These calculated values have been blurred a little, so none is exact.

Method: approximate r²SCAN (VASP, on a learned potential's structure, cutoff ev: 450, mesh ang: 32, semicore: True); property: segregation energy per defect; structure: W Σ3(112) with substitutional Si at the compressed GB site; value: -0.1 eV.
For Li on Al's site next to Zn on Al's site in wurtzite AlN (P63mc), approximate HSE gives the binding energy (positive if they attract) (between neutral defects) as 0.2 eV.
In approximate HSE, the valence band offset (In0.5Al0.5As less InP) associated with the interface between In0.5Al0.5As and the InP(001) substrate is 0.11 eV.
If approximate r²SCAN is used for B on Ga's site next to a vacancy of Ga in wurtzite GaN (P63mc) (remark: B_Ga–v_Ga can rearrange into a lower defect), the resulting transition level above valence band (-2/-3) is about 1.77 eV.
In the approximate r²SCAN+rVV10 with HSE06 band edges description of P-3m1 Tm2O2S(0001) on Fddd InOF(011) (remark: 4f levels left out), the conduction offset (film less substrate) is 2.1 eV.
For the electron barrier from the first layer into the second for the ZnS1−xTex (x = 0.125)/ZnxCd1−xS (x = 0.75) heterojunction, (001) orientation, at the in-plane lattice constant of ZnSe, the approximate HSE06 + SOC value is -0.04 eV.
Our approximate HSE estimate of the binding energy (positive if they attract) (between neutral defects) for Mg on Si's site next to interstitial Li in alpha-quartz SiO2 (P3221) (remark: the host may rearrange around Mg_Si(0)) is 6.9 eV.
For Li on Ga's site next to interstitial H in β-Ga2O3 (C2/m), the approximate PBE0 transition level above valence band (0/-1) is 1.77 eV.
With exchange and correlation described by approximate r²SCAN, the binding energy (positive if they attract) (Mg_Zn(0) + v_In(-3) → Mg_Zn–v_In(-3)) for Mg on Zn's site next to a vacancy of In in InGaZnO4 (P2/m, an ordered alloy) (remark: Mg_Zn–v_In(-3) can rearrange into a lower defect; Mg_Zn–v_In can rearrange into a lower defect) is about -0.01 eV.
Next is Ge on (001) Si with Sn substitution for either Ge or Si at the interface (impurity sheet density 1.69×10¹⁴ cm⁻²), where approximate HSE puts the shift of the band offsets (Ge less Si) at about -0.02 eV.
Entry for a silicon–phosphorus defect pair (Si_C–P_C) in cubic diamond (C): approximate HSE binding energy (positive if they attract) (between neutral defects) = -1.66 eV.
The approximate r²SCAN prediction for the transition level above valence band (+1/0) of a nitrogen–nitrogen defect pair (N_B–N_B) in h-BN (P63/mmc) is 1.58 eV.
Here the segregation energy (from the interior of Si) for Na (interstitial) at the boundary between the Si0.75Ge0.25 layer and the underlying Si(001) (impurity sheet density 0.84×10¹⁴ cm⁻²) (remark: the alloy is an ordered stand-in) is given by approximate r²SCAN as about -0.15 eV.
Approximate r²SCAN (Ansatz, on VASP's structure, k points: 4) predicts the segregation energy from the bulk for As substituting for Si in plane 4 (site 1, 4 Si neighbors) at the a-Mo0.33Si0.67/Si interface, sample 1 to be -0.50 eV.
Using approximate r²SCAN, we find that the shift of the band offsets (Si0.5Ge0.5 less Si) for O (interstitial) at the boundary between the Si0.5Ge0.5 layer and the underlying Si(110) (impurity sheet density 0.6×10¹⁴ cm⁻²) (remark: the alloy is an ordered stand-in) is 0.0 eV.
